{"formula": "hexagonal K3Sb(0001)/monoclinic Cu2SiSe3(010) heterointerface", "xc": "ML-r²SCAN+rVV10 with HSE06 band edges", "VBM of K3Sb relative to Cu2SiSe3 [eV]": 0.91}
{"formula": "cubic CdTe(110)/tetragonal CdAs2(100) heterointerface", "xc": "ML-r²SCAN+rVV10 with HSE06 band edges", "VBM of CdTe relative to CdAs2 [eV]": -0.28}